Surrogate-model predictions

compound, theory, remark, interfacial work of separation [J/m^2]
TiAl (101) on top of Ta-terminated 211 MAX-structured Ta2AlC (0001), estimated r²SCAN+rVV10, "this method has passed no lab check, and failed one on pairs that react", 4.4
Fm-3m AcH2(110) on Pm-3n Mo3Ge(110), estimated r²SCAN+rVV10, -, 2.6
Nb2AlC (0001) on a SrPd5 (0001) substrate, estimated r²SCAN+rVV10, -, 5.4
Fe (110) on a Sm2O2S (0001) substrate, estimated r²SCAN+rVV10, this method failed a lab check: work of separation, 1.9
Fd-3m CoAl2O4(100) on F-43m TiNiSn(100), estimated r²SCAN+rVV10, -, 2.6
P4/mmm TaRu(101) on P42/mnm SnO2(100), estimated r²SCAN+rVV10, this method failed a lab check: work of separation, 3.4
C2/m Nb6C5(11-1) on I41/amd Sn(110), estimated r²SCAN+rVV10, -, 2.5
CoGe2 (110) on a NaScO2 (0001) substrate, estimated r²SCAN+rVV10, this method failed a lab check: work of separation, 0.8